Task: estimate the ML-r²SCAN+rVV10 with HSE06 band edges result for Pm-3m NbO(100) on Cmcm BaCu4S3(010), fit 2 (remark: this method failed a lab check).
Answer: E_c − E_F at the interface 0.0 eV

Q: What does ML-r²SCAN+rVV10 with HSE06 band edges give for the hexagonal Dy(0001)/rhombohedral InSe(0001) interface (remark: this method failed a lab check; 4f levels left out)?
A: The E_c − E_F at the interface is 0.7 eV.

Task: estimate the ML-r²SCAN+rVV10 with HSE06 band edges result for the B2 ErMg(110)/orthorhombic Sr2PdO3(001) interface, fit 2 (remark: this method failed a lab check; 4f levels left out).
Answer: E_c − E_F at the interface 0.4 eV

Task: estimate the ML-r²SCAN+rVV10 with HSE06 band edges result for the tetragonal VNi3(101)/zinc-blende AlSb(110) interface (remark: this method failed a lab check).
Answer: E_c − E_F at the interface 0.9 eV